Surrogate-model predictions

Crystal; Functional; Work of separation [J/m^2]
TiW(110) [bcc (110)]/FeCo(110); ML-estimated r²SCAN+rVV10; 5.43